ML estimates for materials that may not exist (not simulated directly)

Q: What does ML-r²SCAN shifted to the HSE06 gap + SOC give for rhombohedral Ca₃MgHf₃ZrO₁₂ (R3, rhombohedral)?
A: The refractive index at 589 nm (across c) is 1.99.

Q: What does ML-r²SCAN+rVV10 give for orthorhombic RbPrCdTe₃ (Cmcm, orthorhombic) (remark: 4f levels left out)?
A: The predicted least direct gap slope with log volume is 1.18 eV.

Q: What does ML-r2SCAN give for SrIr6V4 (P-6m2)?
A: The interband ε2 (0.5 eV) is 62.

Task: estimate the ML-r2SCAN result for monoclinic BaCaMgAlPd (Cc, monoclinic).
Answer: highest plasma frequency 3.17 eV

Q: What does ML-r²SCAN+rVV10 give for monoclinic AgBTe₂ (C2/m, monoclinic)?
A: The elastic constant (C13) is 13 GPa.

Task: estimate the ML-r2SCAN result for KIn7Nb8F48 (R-3) (at 300 K).
Answer: median speed (heat carriers) 1.24 km/s

Q: What does ML-r²SCAN+rVV10 shifted to the HSE06 gap give for rhombohedral Cs₁₅K₄Rb₅Te₁₂ (R3m, rhombohedral)?
A: The onset of direct absorption at 10 per μm is 3.23 eV.

Task: estimate the ML-r2SCAN result for orthorhombic La₂Mg₄CuPd (Amm2, orthorhombic).
Answer: interband ε2 (1.25 eV) 32.3

Q: What does ML-r2SCAN give for orthorhombic Sc₄RhPt (Cmmm, orthorhombic)?
A: The rms Fermi velocity is 3.98 ×10⁵ m/s.

Q: What does ML-r2SCAN give for orthorhombic V₁₃Cr₃In₅Ir₃ (Cmcm, orthorhombic)?
A: The least unscreened plasma energy over polarisations is 1.23 eV.

Task: estimate the ML-r²SCAN with HSE06 band edges result for Se incorporated on the F sublattice in hexagonal BaZn(BO₃)F (P6̄, hexagonal) (remark: further charges may be stable).
Answer: transition level below conduction band (+1/0) 3.77 eV

Task: estimate the ML-r²SCAN+rVV10 with HSE06 band edges result for I-42d AgGaSe2(110) on R-3m Sb2Te3(0001).
Answer: conduction offset (film less substrate) 0.38 eV